## amorphous SiO2/HfO2 with an oxide layer of 75% Tb and 25% V
ML-DFT-r2SCAN results
remark: a learned potential made the glass; this method failed a lab check; the HfO2 is largely crystalline
ΔVth: -0.314 V

## BaAgTeF in P4/nmm, N on Te's site
ML-DFT-HSE06 results
remark: further charges may be stable
charge-state transition level (0/+) referenced to the VBM: 0.21 eV

## intermetallic SrCrGa3 in Pm-3m
ML-DFT-r2SCAN results
plasma energy ħω_p: 2.73 eV

## intermetallic YMgAl3 in Cmcm
ML-DFT-r2SCAN results
plasma energy ħω_p: 3.99 eV

## silver zirconium chloride (Ag3ZrCl8) in C222
ML-DFT-HSE06 results
estimated bandgap energy: 0.00 eV

## V4GaMo4As2C3(111) surface in Pbam
ML-DFT-r2SCAN results
work function: 4.23 eV

## lanthanum aluminum selenide (La6Al3Se14) in P-421m
ML-DFT-HSE06 results
estimated bandgap energy: 0.00 eV

## amorphous Ge41Se38Te21
ML-r2SCAN+D3 results
remark: a learned potential made the glass
formation energy: -0.08 eV/atom

## C5H7N3 in P212121, N vacancy
ML-DFT-HSE06 results
remark: further charges may be stable
charge-state transition level (0/+) referenced to the VBM: 1.26 eV

## Be4SiP4 in P-42m, (112) surface
ML-r2SCAN+rVV10 results
surface energy σ: 1.01 J m⁻²

## Hg2AuAlTe4 in I-42m
ML-HSE06, on the structure from r2SCAN+rVV10 results
ion-clamped dielectric constant from the HSE06 hybrid functional: 10.7

## TlMgF3 in Cmcm
ML-r2SCAN+U results
incompressibility: 55 GPa

## potassium sodium silver phosphide (K5Na15Ag4P8) in P-1
ML-r2SCAN+rVV10 results
hole mass: 2.27 m₀

## Hf2Al2Ni7Ge5 in Pm
ML-DFT-r2SCAN results
plasma energy ħω_p: 3.02 eV

## glassy AsSbSe (atomic ratio As:Sb:Se = 22:17:61)
ML-r2SCAN+D3 results
remark: a learned potential made the glass
formation energy: -0.08 eV/atom

## Mg2AgAlPo4(101) surface in I-42m, from the bulk band edges
ML-DFT-r2SCAN results
IP: 5.23 eV